Calculated results with some random noise added

## polar orthorhombic HfO2, migration of the N_O–V_O pair, +1 charge state
approximate r2SCAN meta-GGA results
Em along [0 0 1]: 1.15 eV